To the reader: each result here is what a machine-learned model estimates the named functional would give, not a calculation or measurement. Some random noise has been added.

In estimated hybrid DFT (HSE06), the binding energy (positive if they attract) (between neutral defects) associated with the (Se_Si + Ru_Ge) complex in zinc-blende Si0.5Ge0.5 (ordered alloy) is 2.1 eV.
Turning to an extra N atom between lattice sites bound to a monovacancy with four In substituted in its first shell in α-germanium, the estimated hybrid DFT (HSE06) neutral-interstitial binding energy amounts to 3.6 eV.
Our estimated hybrid DFT (HSE06) estimate of the binding energy for neutral defects (positive = bound) for a Zr_i-Pt_i pair in diamond cubic Si is 1.0 eV.
Applied to the dopant-decorated vacancy Be2SV in Si, estimated hybrid DFT (HSE06) gives the total complex binding energy (summed formation energies of the neutral constituents minus that of the neutral cluster) as 5.48 eV.
Within the estimated hybrid DFT (HSE06) approximation, the attachment energy (one extra neutral interstitial joining a neutral cluster, positive if bound) for germanium containing the Zn_i defect attached to a single Se4V defect takes the value 1.4 eV.
For a system consisting of the complex formed when one H atom in an interstitial position joins a vacancy with two B on neighbouring lattice sites in Si (remark: all defects neutral), the estimated hybrid DFT (HSE06) interstitial-to-cluster binding energy is 2.2 eV.
The estimated hybrid DFT (HSE06) prediction for the total vacancy-dopant binding energy of a monovacancy with one Be and three Sn substituted in its first shell in diamond cubic Si (Fd-3m) (remark: all defects neutral) is 3.76 eV.
